# Learned estimates of DFT results

| crystal | symmetry | system | functional | remark | result |
|---|---|---|---|---|---|
| AlPdBa3 | Pmc21, no. 26 | - | ML-r2SCAN | - | formation energy -0.3 eV per atom |
| amorphous ZrO2/Ta3Ca interface | - | - | ML-r2SCAN | a learned potential made the glass | unrelaxed work of separation 3.0 J m⁻² |
| Pt2Rh6Mo (10-1) | C2/m, no. 12 | - | ML-r2SCAN | - | vacuum work function 4.8 eV |
| LaAlO3–KNbO3 heterointerface on a (001) SrTiO3 substrate | - | - | an ML model of a dielectric-dependent hybrid with spin–orbit coupling | this method failed a lab check | conduction band offset of KNbO3 with respect to LaAlO3 -2.5 eV |
| RuB | Cmcm | - | ML-r2SCAN | - | electrical resistivity at 300 K 9 μΩ·cm |
| Pt(001) coating on α-cristobalite-structured SiO2(001) | - | - | ML-r2SCAN+rVV10 | this method failed a lab check | work of interfacial separation per unit area 1.7 J m⁻² |
| CaPaB4Ru2C2 | C2/m, no. 12 | - | ML-r2SCAN | - | bulk modulus B_0 184 GPa |
| Sn2Al4Ca3 | Pmc21, no. 26 | - | ML-r2SCAN | - | Drude plasma energy ħΩ_p 3.1 eV |
| TaS2 (0001) | P-62c, no. 190 | - | ML-r2SCAN+D4 | - | vacuum work function 6.1 eV |
| In4Fe3Ir | P21/m, no. 11 | - | ML-r2SCAN | - | modulus of rigidity 41 GPa |
| Sr6Au3Ag | Amm2 | - | ML-r2SCAN | - | bulk modulus B_0 29 GPa |
| Sc2SiTe5 (13-1) | Cc, no. 9 | from the bulk band edges | ML-r2SCAN+rVV10 | - | E_vac − E_VBM 5.4 eV |